These calculated values have been blurred a little, so none is exact

4H-SiC, nearest-neighbour configuration of one Al atom in place of a host Si atom and a vacant Si site | approximate HSE06 (remark: Al_Si–v_Si can rearrange into a lower defect; v_Si can rearrange into a lower defect) | fixed-charge binding energy (q = -2): -0.32 eV
ZB GaAs, complex of beryllium substituting for gallium and a missing gallium atom | approximate HSE06 (remark: Be_Ga–v_Ga can rearrange into a lower defect; v_Ga can rearrange into a lower defect) | binding energy of the complex formed via Be_Ga(-1) + v_Ga(-1) → Be_Ga–v_Ga(-2): -0.01 eV
polar orthorhombic HfO2, one Si atom in place of a host Hf atom directly beside an empty O lattice site | approximate HSE06 | distance of the -3/-4 level below the conduction band: 1 eV
GeO2 in P3121, +1 state of O-site Cl with an adjacent O vacancy, α-quartz | approximate r2SCAN | migration energy (along [0 0 1]): 3.83 eV
α-Al2O3 in R-3c, O vacancy paired with interstitial H | approximate HSE06 (remark: the atom fills the vacancy) | +1/-1 thermodynamic level (from VBM): 6.99 eV
anatase TiO2, substitutional Y on the Ti sublattice beside Mg on the Ti site | approximate HSE06 | -1/-3 thermodynamic level (from VBM): 1.09 eV
2H-WSe2 in P63/mmc, Nb_W-V_W complex | approximate HSE06 | ε(-2/-3) referenced to the valence band edge: 1.41 eV
bixbyite Y2O3, F_O–V_O complex, q = +1 | approximate r2SCAN | migration energy (in all three dimensions): 1.64 eV
2H-MoS2, missing S atom beside substitutional Nb on the Mo sublattice | approximate HSE06 | location of ε(0/-1) above the valence band edge: 0.65 eV
diamond cubic Si in Fd-3m, nearest-neighbor pair of a Ga_Si substitution and substitutional Ga on the Si sublattice | approximate HSE06 | binding energy (positive if they attract) (between neutral defects): 0.93 eV
wurtzite GaN, one S atom in place of a host N atom and substitutional S on the N site side by side | approximate HSE06 | binding energy with the Fermi level at the conduction band's bottom: -0.66 eV
monoclinic ZrO2, F at an O site next to Si substituting for Zr | approximate HSE06 | fixed-charge binding energy (q = +1): 0.08 eV
cubic Sc2O3 in Ia-3, single Sc vacancy and a single Si atom replacing Sc on neighbouring sites | approximate HSE06 | transition level below conduction band (-2/-4): -0.35 eV
β-Ga2O3, complex of an Al_Ga substitution and zirconium substituting for gallium | approximate HSE06 | binding energy for E_F pinned at mid-gap: 0.29 eV
diamond (C), nearest-neighbor pair of sulfur replacing a carbon atom and an aluminum atom occupying a carbon site | approximate HSE06 | charge-neutral pair binding energy: 3.73 eV
zinc-blende GaP, Si_Ga-H_i pair | approximate HSE06 | binding energy associated with Si_Ga(+1) + H_i(+1) → Si_Ga–H_i(+2): -0.27 eV
ZrSiO4 in I41/amd, Y-on-Zr substitution as a nearest neighbour of interstitial H | approximate HSE06 | binding energy (positive if they attract) (between neutral defects): 6.01 eV
2H-AlN, Mg atom occupying an Al site paired with S at a N site | approximate HSE06 | binding energy for Mg_Al(0) + S_N(+1) → Mg_Al–S_N(+1): 0.7 eV
ZnS in F-43m, Ar migration by the interstitial mechanism, zinc-blende, charge 0 | approximate r2SCAN (remark: The lowest form's or the saddle's largest moves, in the smaller cell and then in HSE06, add up to over 0.8 Å, so HSE06's value is less sure) | migration enthalpy (in all three dimensions): 0.28 eV
Ag in Fm-3m, Ni substituting Ag and migrating via a Ag vacancy, fcc | approximate r2SCAN | diffusion barrier (in all three dimensions): 0.7 eV
α-quartz SiO2 in P3221, H interstitial as a nearest neighbour of one Mg atom in place of a host Si atom | approximate HSE06 (remark: the host may rearrange around Mg_Si–H_i(+2); the host may rearrange around Mg_Si(+1); a lower state of Mg_Si(+1) may be missing) | pair binding energy at total charge +2: 1.12 eV
ZnSe, Mn_i with charge +2, zinc-blende, unpaired electrons: 5 | approximate r2SCAN | migration energy (in all three dimensions): 0.92 eV
CuAu-I ordered InGaAs2 in P-4m2, vacancy left by a missing Ga atom and substitutional Be on the Ga site side by side, an ordered alloy | approximate HSE06 (remark: Be_Ga–v_Ga(-1) can rearrange into a lower defect; Be_Ga–v_Ga can rearrange into a lower defect) | ε(-1/-2) above the valence band maximum: -0.07 eV
HfSiO4, diffusing Co interstitials, q = +1, zircon-type, unpaired electrons: 2 | approximate r2SCAN (remark: By the program's test, r2SCAN's top is a crossing of two electronic states, and not a smooth saddle) | hopping barrier for long-range diffusion (along [0 0 1]): 0.39 eV
bulk 2H-WS2, interstitial H next to interstitial H | approximate HSE06 | binding energy evaluated at the valence band's top: 0.38 eV
MgO in Fm-3m, Al_Mg–V_Mg complex with charge -1, rock-salt | approximate r2SCAN | kinetic barrier to long-range diffusion (in all three dimensions): 2.36 eV
rhombohedral LaAlO3 in R-3c, first-neighbour pair formed by a vacancy on the La sublattice and Ca on the La sublattice | approximate HSE06 (remark: the host may rearrange around Ca_La–v_La(0); Ca_La–v_La(-4) may not be converged) | thermodynamic 0/-4 level above the valence band: 0.75 eV
HfZrO4 in Pc, Sr substituting for Hf next to Ta at a Hf site, an ordered alloy | approximate HSE06 (remark: the host may rearrange around Sr_Hf–Ta_Hf(+2); the host may rearrange around Sr_Hf(+1)) | binding energy (positive if they attract) (Sr_Hf(+1) + Ta_Hf(+1) → Sr_Hf–Ta_Hf(+2)): 0.02 eV
diamond-cubic Ge, In on Ge's site next to N on Ge's site | approximate HSE06 | E_B (neutral): 1.59 eV
La2O3 in P-3m1, interstitial Ru with charge +1, hexagonal, unpaired electrons: 1 | approximate HSE06 | activation energy for migration (within the (0 0 1) plane): 1.43 eV
ZnTe in F-43m, mobile interstitial In in the +3 charge state, zinc-blende | approximate r2SCAN (remark: In r2SCAN a form with the displaced host atom further from the guest, or the host further rearranged, lies up to 0.9 eV below the lowest compact form) | hopping barrier for long-range diffusion (in all three dimensions): 0.62 eV
bixbyite In2O3 in Ia-3, nearest-neighbor pair of an extra, interstitial oxygen atom and tungsten in place of one indium atom | approximate HSE06 | +3/+1 charge-state transition energy above the VBM: 0.87 eV